Na6Ca2HfV2O12 (Imm2)
functional: ML-r²SCAN
αV/3 at 300 K: 17 ppm/K

Hf3Sc4Ge5 (P-6m2)
functional: ML-r²SCAN, quasi-harmonic to first order
r2SCAN-calculated average linear thermal expansivity at T = 300 K: 10 ppm/K

SrMgAl2B2H4O10 (P2_1)
functional: ML-r²SCAN+rVV10, quasi-harmonic to first order
r2SCAN-calculated average linear thermal expansivity at T = 300 K: 7 ppm/K

BaSi6 (Cmcm)
functional: ML-r²SCAN, quasi-harmonic to first order
r2SCAN-calculated average linear thermal expansivity at T = 300 K: 13 ppm/K

Zn9Ge4Mo4P3Au4 (R3m)
functional: ML-r²SCAN
αV/3 at 300 K: 12 ppm/K

Rb4MgBi2 (P21/c)
functional: ML-r²SCAN, quasi-harmonic to first order
r2SCAN-calculated average linear thermal expansivity at T = 300 K: 33 ppm/K

NiGe4 (P3_121)
functional: ML-r²SCAN
αV/3 at 300 K: 14 ppm/K

Sc3InS (Pm-3m)
functional: ML-r²SCAN, quasi-harmonic to first order
r2SCAN-calculated average linear thermal expansivity at T = 300 K: 11 ppm/K